Properties predicted by machine learning for materials that may not exist (not calculations):

The Eu_Zn defect in cubic ZnRh2Se4 (zinc rhodium selenide) (Fd-3m) was studied in ML-DFT-HSE06 (remark: further charges may be stable), where its (1+/0) level relative to the valence band maximum equals 0.48 eV.
The S_Ge defect in orthorhombic Na8GeS6 (Pna21) was studied in ML-r2SCAN with HSE06 band edges (remark: further charges may be stable), where its (1+/0) level relative to the valence band maximum equals 0.91 eV.
La on Ba's site in BaLaSbTe (R3m) was studied in ML-r2SCAN+rVV10 with HSE06 band edges (remark: further charges may be stable), where its (1+/0) level relative to the valence band maximum equals 0.85 eV.
Within ML-DFT-HSE06, a substitutional vanadium impurity at the germanium site in monoclinic GeSi2O6 (C2/c) (remark: further charges may be stable) is found to have a (1+/0) level relative to the valence band maximum of 2.34 eV.